| Compound | Functional | Remark | Electron injection barrier [eV] |
|---|---|---|---|
| monolayer PtTe2 on RuAl(110) | ML-r²SCAN+rVV10 with HSE06 band edges | this method failed a lab check | 0.96 |
| Co(10-10)/1L-phosphorene junction | ML-r²SCAN+rVV10 with HSE06 band edges | this method failed a lab check | 0.61 |
| In(101)/1L-SnO junction | ML-r²SCAN+rVV10 with HSE06 band edges | this method failed a lab check | 1.57 |
| monolayer GaSe on Sb(0001) | ML-r²SCAN+rVV10 with HSE06 band edges | this method failed a lab check | 0.80 |
| monolayer MoSi2N4 on Nb2CS2 | ML-r²SCAN+rVV10 with HSE06 band edges | this method failed a lab check | 1.90 |
| Ti(0001)/1L-MoSSe (S side down) junction | ML-r²SCAN+rVV10 with HSE06 band edges | this method failed a lab check | 0.80 |
| Ru(0001)/1L-TiS3 junction | ML-r²SCAN+rVV10 with HSE06 band edges | this method failed a lab check | 0.09 |
| NbS2/1L-MoS2 junction | ML-r²SCAN+rVV10 with HSE06 band edges | this method failed a lab check | 1.74 |
| Zr(0001)/1L-GaTe junction | ML-r²SCAN+rVV10 with HSE06 band edges | this method failed a lab check | 0.78 |
| Sb(0001)/1L-SnSe2 junction | ML-r²SCAN+rVV10 with HSE06 band edges | this method failed a lab check | 0.13 |
| Ti(10-11)/1L-GeS junction | ML-r²SCAN+rVV10 with HSE06 band edges | this method failed a lab check | 1.16 |
| Pd(111)/1L-MoSe2 junction | ML-r²SCAN+rVV10 with HSE06 band edges | this method failed a lab check | 1.01 |